Rough figures, taken from calculations and perturbed at random.

Our approximate HSE estimate of the binding energy for neutral pair from neutral constituents (isolated defects minus complex) for a fluorine–hydrogen defect pair (Fᵢ–Hᵢ) in fluorite CaF₂ is 5.76 eV.
Approximate HSE | a nitrogen–hydrogen defect pair (N_O–Hᵢ) in cubic Y₂O₃ | metastable transition level ε(0/1−) measured down from the CBM | about 0.29 eV
Property: migration barrier for 3D diffusion; system: Cᵢ diffusion in GaAs (q=0, unpaired electrons: 2) (remark: The search reached its limit of time before it had tried every likely hop, so a lower path is likelier than usual; If the spin changes on the way, to 0 unpaired electrons, the barrier in r2SCAN could be as low as 0.86 eV; If the spin changes on the way, to 0 unpaired electrons, the barrier in HSE06 could be as low as 0.87 eV); approximate HSE value: 1.29 eV.
The approximate r²SCAN migration barrier for 3D diffusion for Feᵢ diffusion in AlAs (q=0, unpaired electrons: 2) is about 0.9 eV.
Approximate HSE puts the metastable transition level ε(2+/1+) measured down from the CBM for Si on Al's site next to Zr on Al's site in alpha-Al2O3 (R-3c) at 2.67 eV.
Note that the approximate HSE metastable transition level ε(1+/0) measured down from the CBM for Si on Y's site next to Zr on Y's site in cubic Y2O3 (Ia-3) is 1.76 eV.
